README: all listed values are machine-learned estimates of what the stated method would give and should not be cited as calculations or measurements. Some random noise has been added.

If ML-predicted HSE06 is used for the Ca_Ge substitutional defect immediately neighbouring a vacant Si site in SiGe, ordered as zinc blende (the real alloy is random), the resulting neutral-state binding energy is about 3.0 eV.
For the binding energy (neutral pair relative to its separate neutral parts, positive if bound) for Sb occupying one Si site and the Hf interstitial side by side in SiGe, the ML-predicted HSE06 value is 0.3 eV.
For interstitial C added to the Be3V complex in silicon (remark: all defects neutral), the incremental interstitial binding energy expected from ML-predicted HSE06 is 3.6 eV.
Question: For the complex formed when an interstitial Mo atom joins the dopant-decorated vacancy As4V in germanium (remark: all defects neutral), what is the interstitial trapping energy in ML-predicted HSE06? Answer: 1.92 eV.
ML-predicted HSE06 puts the cluster binding energy (isolated neutral vacancy and dopants minus the neutral cluster) for a vacancy with three S on neighbouring lattice sites in Ge at 6.3 eV.
With the ML-predicted HSE06 functional, the binding energy (separated minus paired, all defects neutral) for the first-neighbour pair formed by interstitial Ru and the vanadium interstitial in Ge (Fd-3m) works out to 1.6 eV.
System: a vacant site bordered by two Ga and one Mg in substitutional positions in germanium; functional: ML-predicted HSE06; vacancy-dopant cluster binding energy (amount by which the neutral cluster lies below all its isolated neutral parts): 2.84 eV.
Q: What is the ML-predicted HSE06 pair stabilization energy (energy saved by combining two neutral defects into a neutral complex) for substitutional Y on the Ge site immediately neighbouring a single Bi atom replacing Si in SiGe, ordered as zinc blende (the real alloy is random)? A: 2.0 eV.
Property: pair binding energy; system: a single Ni interstitial and one N atom in an interstitial position side by side in silicon (remark: all defects neutral); ML-predicted HSE06 value: about 1.62 eV.
At the ML-predicted HSE06 level, the binding energy (cost of moving the two defects far apart, all species neutral) for the nearest-neighbour pair of an extra Co atom between lattice sites and a single Be atom replacing Si in SiGe, ordered as zinc blende (the real alloy is random) is 2.2 eV.
For interstitial Cl in the first coordination shell of a single Ru interstitial in germanium, the ML-predicted HSE06 pair binding energy (energy of the isolated neutral defects minus that of the neutral pair) is 0.6 eV.
Using ML-predicted HSE06, we find that the cluster binding energy (isolated neutral vacancy and dopants minus the neutral cluster) for the SiIn3V complex in Ge is 2.9 eV.
The table lists the ML-predicted HSE06 total binding energy (energy released on assembling the neutral cluster from isolated neutral defects) for a complex of one vacancy and one C and two Zn on adjoining lattice sites in Si (Fd-3m) as 3.93 eV.
Estimated neutral-pair binding energy for the first-neighbour pair formed by a single Pd interstitial and one Bi atom in place of a host Si atom in silicon (ML-predicted HSE06): 0.5 eV.
The value we adopt for the ML-predicted HSE06 binding energy of one P atom in place of a host Ge atom in the first coordination shell of one Sr atom in place of a host Ge atom in SiGe (F-43m) (remark: all defects neutral) is 1.09 eV.
Method: ML-predicted HSE06; property: pair binding energy; structure: the nearest-neighbour configuration of a single Pt atom replacing Ge and the Mn-on-Ge substitution in SiGe (remark: all defects neutral); value: 0.4 eV.
